# Predictions of a model fitted to DFT for real and hypothetical materials (not first-principles results)

[ML-DFT-r2SCAN] YNiIrGe2 (I-4m2): predicted VBM–CBM gap = 0.00 eV
[ML-DFT-r2SCAN] Ba2Pt2Sn (C2/c): Drude plasma frequency = 2.44 eV
[ML-DFT-HSE06] Ra2AcNbO6 (P-1): predicted VBM–CBM gap = 4.50 eV
[ML-r2SCAN on a learned potential's paths] VRh2Al3 (P4/mmm), Rh vacancy (v_Rh) diffusion, path: the easiest: migration barrier = 2.32 eV
[ML-DFT-r2SCAN] Zn8Ga15BO32 (R-3m): m_e* = 0.29 mₑ
[ML-r2SCAN+rVV10] Rb2Al2Te5MoO (Cc): ΔE_f = -1.01 eV per atom
[ML-DFT-r2SCAN] Al16Ga3Si8Rh6 (C2): predicted VBM–CBM gap = 0.00 eV
[ML-DFT-r2SCAN] LaAu2Ga2 (P4/nmm): modulus of rigidity (G) = 33.3 GPa
[ML-r2SCAN+rVV10] C2/m CuAl(11-2) on I4/mcm Ta2Ni(101) (remark: this method failed a lab check): work of separation (WoS) = 4.38 J/m2
[ML-DFT-r2SCAN] (110)-oriented alpha-LiNbWO6 surface, from the bulk band edges: VBM depth below vacuum = 7.74 eV
[ML-r2SCAN+rVV10] CsCuTe (P1): effective mass of holes = 0.93 mₑ
[ML-r2SCAN+rVV10 with HSE06 band edges] P63/mmc Zn(0001) contact to P-3m1 Mg3Sb2(10-11) (remark: this method failed a lab check): n-type SBH = 0.27 eV
[ML-r2SCAN+rVV10] ScCeC (R3m): predicted VBM–CBM gap = 0.00 eV
[an ML model of the study of adsorption in HSE06+D4 (starting from r2SCAN's structures)] KLiCdS2 (P3m1), (11-20) surface: HSE06+D4 adsorption energy of hydrogen = 1.05 eV
[ML-r2SCAN+rVV10] Ba2CaBi2 (Cmc21), (110) surface: VBM depth below vacuum = 3.42 eV
[ML-r2SCAN+rVV10 with HSE06 band edges] Fm-3m LiBr(100)/P42/mnm MgSb2O6(100) heterostructure: valence band offset E_v(LiBr) − E_v(MgSb2O6) = 1.76 eV
[ML-r2SCAN+rVV10 with HSE06 band edges] P-1 HfZrO4(110) [baddeleyite (110)] on F-43m CdTe(110): valence band offset E_v(HfZrO4) − E_v(CdTe) = -2.25 eV
[ML-DFT-r2SCAN] Mg4Au3Ga (P4/mmm): predicted VBM–CBM gap = 0.00 eV
[ML-r2SCAN with hybrid band edges] a-Zr0.7Ga0.3O1.85 on a WS2 monolayer substrate (remark: a learned potential made the glass; this method failed a lab check): conduction band offset E_c(Zr0.7Ga0.3O1.85) − E_c(WS2) = 1.35 eV
[ML-DFT-r2SCAN] (111)-oriented Co3Zn surface (Fm-3m): work function Φ = 4.40 eV
[ML-r2SCAN+rVV10 with HSE06 band edges] MgAs2 (I4122), Te on As's site, in the growth that favours it most (remark: further charges may be stable): defect formation energy E^f for a mid-gap Fermi level = 1.05 eV
[ML-r2SCAN+rVV10] InSbSe3S (P1): predicted VBM–CBM gap = 1.37 eV
[ML-HSE06 on a learned potential's paths] C22H34O4 (P-1), C migration by the interstitial mechanism, charge: 2, path: the easiest: migration barrier = 0.83 eV
[ML-r2SCAN+rVV10 with HSE06 band edges] I-4 Sn3Se(100) contact to Pbcm CaNb2O4(011) (remark: this method failed a lab check): n-type SBH = 1.68 eV
[ML-DFT-r2SCAN] amorphous Fe73P20Ta7 (remark: a learned potential made the glass): ΔE_form = -0.13 eV per atom
[ML-DFT-r2SCAN] Y4PdSi3 (R-3), (14-50) surface: surface energy γ = 1.23 J/m2
[ML-DFT-r2SCAN] MgPdAuN (Cmme): ΔE_f = -0.33 eV per atom
[ML-DFT-HSE06] Ba2Ti6O13 (P-6m2): electronic dielectric constant = 6.47
[ML-DFT-r2SCAN] Y4Tm3BeCr3O16 (P2/m) (remark: without LO-TO splitting): highest optical phonon frequency at Γ = 781 1/cm
[ML-r2SCAN+rVV10] two-layer Ti2PSe2 (remark: this method failed a lab check): reversible work of separation per unit interface area = 0.374 J/m2
[ML-DFT-PBEsol] Nb6Ga2Si9N13 (Pm-3m): ΔE_f = -0.82 eV per atom
[ML-r2SCAN with HSE06 band edges] PdGe on AlN(10-10) (remark: this method failed a lab check): n-type SBH = 2.91 eV